Machine-learning estimates, not calculations

surrogate r2SCAN+rVV10 run on Cu (100) [Fm-3m] deposited on PtO2 (100) [Pnnm] (remark: this method failed a lab check: work of separation) finished: work of interfacial separation = 3.03 J/m2
surrogate r2SCAN+rVV10 run on Au2O3 (010) [Fdd2] deposited on Na3Sb (10-10) [P6_3/mmc] finished: work of interfacial separation = 2.18 J/m2
surrogate r2SCAN+rVV10 run on CuAl (11-2) [C2/m] deposited on ScSb (100) [Fm-3m] finished: work of interfacial separation = 1.47 J/m2
surrogate r2SCAN+rVV10 run on I4/mcm Ir3Si(110) on R-3m Sb(0001) finished: work of interfacial separation = 2.65 J/m2
surrogate r2SCAN+rVV10 run on I41/amd YSi2(101) on I4/m CsAgO(110) (remark: this method failed a lab check: work of separation) finished: work of interfacial separation = 1.06 J/m2
surrogate r2SCAN+rVV10 run on MoO2 (101) [P4_2/mnm] deposited on ThO2 (110) [Fm-3m] (remark: this method failed a lab check: work of separation) finished: work of interfacial separation = 1.3 J/m2
surrogate r2SCAN+rVV10 run on Pm-3m Sr3SnO(110) on I4/mcm Ta5Ge3(110) finished: work of interfacial separation = 1.64 J/m2
surrogate r2SCAN+rVV10 run on Fm-3m Pt(111) on Im-3m K(110) finished: work of interfacial separation = 1.7 J/m2
surrogate r2SCAN+rVV10 run on Hf2Ge (101) [I4/mcm] deposited on SrZnF4 (101) [I4_1/a] (remark: this method failed a lab check: work of separation) finished: work of interfacial separation = 1.84 J/m2
surrogate r2SCAN+rVV10 run on TiB2 (10-11) [P6/mmm] deposited on Bi2O2Se (101) [I4/mmm] (remark: this method failed a lab check: work of separation) finished: work of interfacial separation = 0.82 J/m2
surrogate r2SCAN+rVV10 run on YAg (110) [Pm-3m] deposited on ScNbO4 (010) [P2/c] (remark: this method failed a lab check: work of separation) finished: work of interfacial separation = 1.82 J/m2
surrogate r2SCAN+rVV10 run on ScSi (001) [Cmcm] deposited on Sr4P2O (001) [I4/mmm] (remark: this method failed a lab check: work of separation) finished: work of interfacial separation = 1.16 J/m2